Predictions of a model fitted to DFT for possibly hypothetical materials (not simulated directly)

ML-HSE06 + spin-orbit coupling gives In0.0625Ga0.9375As/Al0.625In0.375As on GaAs(001) an estimated band gap E_g of the first layer of 1.19 eV.

ML-HSE06 + spin-orbit coupling predicts that Zn0.6875Mg0.3125S0.1875Se0.8125/Ge0.875Sn0.125 on Ge(110) has an estimated band gap E_g of the first layer of 2.75 eV.

ML-HSE06 + spin-orbit coupling gives the Hg₀.₃₇₅Zn₀.₃₇₅Cd₀.₂₅S₀.₁₂₅Se₀.₅₆₂₅Te₀.₃₁₂₅/InGaSb (50% In) interface, strained to GaAs₀.₂₅Sb₀.₇₅ (001) an estimated band gap E_g of the first layer of 0.72 eV.

ML-HSE06 + spin-orbit coupling gives ZnSe0.5625Te0.4375/In0.25Al0.5625Ga0.1875As on In0.4375Al0.5625As0.375P0.625(001) an estimated band gap E_g of the first layer of 1.91 eV.